Within ML-r2SCAN, FrIrTeO6 [Imma] is found to have a static k value of 19.

CsSbAs [I-4] was studied in ML-r2SCAN+rVV10, where its bulk elastic modulus equals 12 GPa.

Within ML-HSE06, H_{i} in ZrS2 [P-3m1] (remark: further charges may be stable) is found to have a (+/0) level relative to the valence band maximum of 1.7 eV.

Sc9Ti2InN11 [C2/m] was studied in ML-r2SCAN, where its electron-phonon resistivity at 300 K equals 40 μΩ cm.